Surrogate-model predictions

Compound  Symmetry  Case  Theory  Remark  Result
monoclinic HfO2  -  substitutional Sn on the Hf site immediately neighbouring substitutional B on the Hf site  ML-estimated HSE06  -  binding energy (positive if they attract) (B_Hf(+1) + Sn_Hf(0) → B_Hf–Sn_Hf(+1)) 0.35 eV
alpha-quartz SiO₂  -  complex formed by Br substituting for O and interstitial vanadium  ML-estimated DFT-HSE06  shallow levels aren't counted  transition level above valence band (-1/-2) 7.6 eV
BN  F-43m  La on B's site next to a vacancy of B  surrogate HSE06  shallow levels aren't counted  depth of the -1/-2 level below the CBM 2.38 eV
α-Al2O3  -  complex of Mg in place of one Al atom and a Be atom at an interstitial site  estimated HSE06  -  binding energy associated with Mg_Al(-1) + Be_i(+2) → Mg_Al–Be_i(+1) 1.21 eV
InGaZnO4  P2/m  Ba on the In sublattice directly beside La at a site normally held by Ga, an ordered alloy  ML-HSE06  shallow levels aren't counted  transition level above valence band (0/-1) 0.82 eV
SiC  F-43m  interstitial Sr atoms [+2], 3C  surrogate r2SCAN  -  activation energy for migration 2.28 eV
wurtzite GaN  P63mc  single N vacancy paired with a single K atom replacing Ga at nearest-neighbour distance  ML-predicted HSE06  -  binding energy at E_F = mid-gap 2.58 eV
zinc-blende AlAs  -  Zr in interstitial configuration in the +2 charge state  ML-estimated r2SCAN  -  long-range migration barrier 1.89 eV
sphalerite ZnSe  -  As_Se-La_Zn complex  surrogate HSE06  shallow levels aren't counted  +1/0 thermodynamic level (from VBM) 0.19 eV
GaAs  -  Ta_int with charge +2, zinc-blende  ML-estimated HSE06  -  long-range migration barrier 1.95 eV
ZrO2  P21/c  C migration by the interstitial mechanism, monoclinic, charge 0  estimated r2SCAN  -  activation energy for migration 2.04 eV
hafnon, HfSiO4  -  Mg_Si-V_Si pair  ML-HSE06  -  binding energy for Mg_Si(+2) + v_Si(0) → Mg_Si–v_Si(+2) 1.84 eV
diamond cubic Si  Fd-3m  substitutional Sc on the Si site and one O atom in an interstitial position on neighbouring sites  ML-estimated HSE06  -  Fermi-level-dependent binding energy at the conduction band's bottom 0.32 eV
Y2O3  Ia-3  substitutional Si on the O sublattice diffusing with a O vacancy in the -2 charge state, bixbyite  ML-estimated r2SCAN  -  kinetic barrier to long-range diffusion 3.07 eV
HfZrO4  Pc  single Hf vacancy immediately neighbouring N substituting for O, an ordered alloy  estimated HSE06  -  reaction energy gain for N_O(+3) + v_Hf(0) → N_O–v_Hf(+3) 5.52 eV
beta-gallium(III) oxide  C2/m  aluminum substitutional on gallium complexed with an interstitial vanadium atom  surrogate HSE06  shallow levels aren't counted  charge-state transition level (3+/2+) under the CBM 2.25 eV
La2O3  P-3m1  P interstitial in the +1 charge state, hexagonal  surrogate HSE06  -  activation energy for migration 1.12 eV
2H-WS2  P63/mmc  Ba on W's site next to interstitial vanadium (V, which isn't a vacancy)  estimated HSE  shallow levels aren't counted  E(0/+) - E$_{VBM}$ 0.17 eV
fluorite CaF2  -  complex of substitutional silicon on the calcium sublattice and zirconium at a calcium site  ML-HSE06  -  binding energy (positive if they attract) (Si_Ca(0) + Zr_Ca(0) → Si_Ca–Zr_Ca(0)) 1.33 eV
2H-WSe2  P63/mmc  complex of substitutional Ti on the W site and a single Mg atom replacing W at nearest-neighbour separation  estimated HSE06  -  binding energy for all-neutral constituents 0.66 eV
diamond  -  first-neighbour pair formed by interstitial F and substitutional O on the C site  estimated HSE06  -  fixed-charge binding energy (q = 0) 3.76 eV
GaP  F-43m  W_i carrying total charge +2, zinc-blende  estimated r2SCAN  -  migration barrier 1.48 eV
wurtzite AlN  P63mc  nearest-neighbor pair of an Y_Al substitution and phosphorus in place of one aluminum atom  ML-estimated HSE06  -  complex binding energy with E_F at the valence band's top 0.16 eV
ZnTe  F-43m  1NN complex of Cl occupying one Te site with the Ti-on-Zn substitution  ML-estimated HSE06  shallow levels aren't counted  ε(+1/0) referenced to the valence band edge 1.75 eV
c-In2O3  -  O at an interstitial site immediately neighbouring the Te_O substitutional defect  surrogate HSE06  shallow levels aren't counted  0/-2 level, VBM-referenced 2.51 eV
zinc-blende ZnS  -  nearest-neighbor pair of a S atom at an interstitial site and a Mg atom occupying a Zn site  ML-predicted HSE06  -  binding energy (positive if they attract) (Fermi level at the valence band's top) 0.33 eV
rock-salt MgO  -  As on Mg's site next to Be on Mg's site  ML-HSE06  -  defect-pair binding energy for As_Mg(+1) + Be_Mg(0) → As_Mg–Be_Mg(+1) 0.72 eV
beta-Si3N4  -  As on N's site next to Si on N's site  ML-predicted HSE06  -  E_B (neutral) 0.91 eV
rutile TiO2  -  Ga occupying one O site directly beside the Cl interstitial  surrogate HSE06  -  charge-neutral pair binding energy 0.63 eV
wurtzite BeO  -  nearest-neighbour configuration of O substituting for Be and the La-on-Be substitution  ML-predicted HSE06  -  charge-neutral pair binding energy 5.13 eV
tetragonal rutile SnO2  -  Ca_Sn substitution paired with interstitial Cl  ML-predicted HSE06  -  energy lowering upon pairing, Ca_Sn(0) + Cl_i(+2) → Ca_Sn–Cl_i(+2) 1.44 eV
Cu  -  Sb_Cu–V_Cu pair, fcc  estimated r2SCAN  -  migration enthalpy 0.82 eV